Estimated by a model fitted to DFT

ML-estimated r²SCAN+rVV10 run on Y2C3 (100) on a BaCu2O2 (001) substrate (remark: this method failed a lab check: work of separation) finished: work of separation per unit area = 2 J m⁻²
ML-estimated r²SCAN+rVV10 run on Sr3Ti2O7 (001) on a SrZn2P2 (10-11) substrate finished: work of separation per unit area = 1 J m⁻²
ML-estimated r²SCAN+rVV10 run on TiAl (001) on a Si2N2O (100) substrate (remark: this method failed a lab check: work of separation) finished: work of separation per unit area = 3.8 J m⁻²
ML-estimated r²SCAN+rVV10 run on TaN (10-10) [P-6m2] on a LaCuOS (001) substrate (remark: this method failed a lab check: work of separation) finished: work of separation per unit area = 1.3 J m⁻²
ML-estimated r²SCAN+rVV10 run on ZrRu (111) on a Co2FeAl (111) substrate finished: work of separation per unit area = 4.3 J m⁻²
ML-estimated r²SCAN+rVV10 run on I-43d Y2C3(110) on Pa-3 MgTe2(110) (remark: this method failed a lab check: work of separation) finished: work of separation per unit area = 2.1 J m⁻²
ML-estimated r²SCAN+rVV10 run on ZrAl3 (001) on a FePd (001) substrate finished: work of separation per unit area = 4.4 J m⁻²
ML-estimated r²SCAN+rVV10 run on Ge2Sb2Te5 (0001) on a Fe2O3 (0001) substrate finished: work of separation per unit area = 0.5 J m⁻²